Surrogate-model predictions

compound  symmetry  system  method  remark  result
C  Fd-3m  K on C's site next to P on C's site  ML-predicted HSE06  -  energy lowering upon pairing, K_C(-2) + P_C(+1) → K_C–P_C(-1) 2.66 eV
4H-SiC  -  one S atom in place of a host C atom and S on the C sublattice side by side  ML-estimated HSE06  -  binding energy (positive if they attract) (S_C(+1) + S_C(+1) → S_C–S_C(+2)) 0.28 eV
silicon  -  B on Si's site next to interstitial Cl  ML-predicted HSE06  -  energy lowering upon pairing, B_Si(-1) + Cl_i(+1) → B_Si–Cl_i(0) 0.77 eV
α-Al2O3  -  nearest-neighbor pair of S at an O site and Fe replacing an Al atom  surrogate HSE06  shallow levels aren't counted  depth of the +2/+1 level below the CBM 6.59 eV